Surrogate-model predictions

With estimated HSE06, we obtain for Ge on C's site next to interstitial Cu in C (Fd-3m) (remark: shallow levels aren't counted) a (0/-) CTL below the CBM of 1.09 eV. Calculations on Mg on Mo's site next to interstitial N in 2H-MoS2 (P63/mmc) with ML-predicted HSE06 (remark: shallow levels aren't counted) yield a (-/2-) CTL below the CBM of 0.49 eV. With ML-HSE06, we obtain for a substitutional carbon impurity at the zinc site next to a substitutional carbon impurity at the selenium site (C(Zn)–C(Se)) in zinc selenide (ZnSe) (remark: shallow levels aren't counted) a (2+/+) CTL below the CBM of 2.4 eV. Calculations on a substitutional lutetium impurity at the silicon site next to a substitutional fluorine impurity at the carbon site (Lu(Si)–F(C)) in 4H-silicon carbide with ML-estimated HSE06 (remark: shallow levels aren't counted) yield a (+/0) CTL below the CBM of 1.57 eV.